crystal & symmetry & case & method & energy of formation [eV] \\
\hline
La2RhCu2 & Cmcm & neutral Rh vacancy, Rh-rich & ML-r²SCAN & 1.73 \\
beryllium tin arsenide BeSnAs$_{2}$ & No. 33 & neutral V$_{\mathrm{As}}$, As-rich limit & ML-r²SCAN & 2.19 \\
lead tin selenide Pb$_{7}$SnSe$_{8}$ & No. 225 & neutral V$_{\mathrm{Pb}}$, Pb-rich limit & ML-r²SCAN+rVV10 & 1.03 \\
YScAg$_{2}$Sn$_{2}$ intermetallic & No. 5 & neutral V$_{\mathrm{Sn}}$, Sn-rich limit & ML-r²SCAN & 2.90 \\
La$_{2}$NiSc intermetallic & No. 62 & neutral V$_{\mathrm{La}}$, La-rich limit & ML-r²SCAN+rVV10 & 1.96 \\
titanium indium ruthenium oxide Ti$_{8}$In$_{4}$Ru$_{12}$O$_{39}$ & No. 216 & neutral V$_{\mathrm{O}}$, O-rich limit & ML-r²SCAN & 3.46 \\
Sc$_{7}$Mg$_{5}$ intermetallic & No. 8 & neutral V$_{\mathrm{Sc}}$, Sc-rich limit & ML-r²SCAN & 1.32 \\
BiIrO3 & P21/m & neutral Bi vacancy, Bi-rich & ML-r²SCAN+U & 1.99 \\